Q: What does ML-r²SCAN give for La2PdPt2 [C2/c]?
A: The lowest plasmon is 11.1 eV.

Q: What does ML-r²SCAN give for Ba3Sr3Ca2Ag7 [Immm]?
A: The lowest plasmon is 7.8 eV.

Task: estimate the ML-r²SCAN+U result for CsCr2ZrO8 [P-3m1].
Answer: lowest plasmon 0.6 eV

Q: What does ML-r²SCAN give for La2Pt4SiAs3 [P31m]?
A: The lowest plasmon is 14.8 eV.